Approximate values from a learned model for known or invented materials (not first-principles results):

We ran ML-r2SCAN on Bi2VY5Se2O11 (#11) and found that its hole effective mass mh* is 1.1 mₑ.
We ran ML-r²SCAN+U on ZrMn4Te2C2O14 (R-3) and found that its compression modulus is 96 GPa.
When the BaGeO3–K0.5Ag0.5TaO3 heterointerface grown on BaTiO3(001) is calculated with an ML model of a dielectric-dependent hybrid+SOC (remark: this method failed a lab check), the valence band offset of the first layer with respect to the second layer is 0.0 eV.
We ran ML-r²SCAN+rVV10 on monolayer GaTe on Ti(0001) and found that its unrelaxed work of separation W_sep is 1.8 J m⁻².
We ran ML-r²SCAN+rVV10 on amorphous Nb62P26Ti12 oxide (remark: a learned potential made the glass) and found that its density (d) is 3.7 g cm⁻³.
We ran ML-r2SCAN on RhZr on amorphous HfO2 (remark: a learned potential made the glass) and found that its unrelaxed work of separation is 3.2 J m⁻².
We ran ML-HSE06 on the (110) surface of In2Pa2SrS9 (#64) (from the bulk band edges) and found that its E_vac − E_VBM is 6.4 eV.
When Sn4Ag9Ga8Al3Sr6 (#156) is calculated with ML-r2SCAN, the E_form is -0.4 eV atom⁻¹.
We ran ML-r2SCAN on Gd4Si3S12 (#14) (at T = 300 K) and found that its phonon thermal conductivity of the isotopically pure crystal is 0.9 W m⁻¹ K⁻¹.
We ran ML-r²SCAN+rVV10 on GaAlSr5Se7 (#99) and found that its hole effective mass mh* is 0.6 mₑ.
When Sb2CuCdScTe4 (#160) is calculated with ML-HSE06, the predicted band gap is 0.8 eV.
When Rh8Ga40YCa7 (#8) is calculated with ML-r2SCAN, the ωp is 2.9 eV.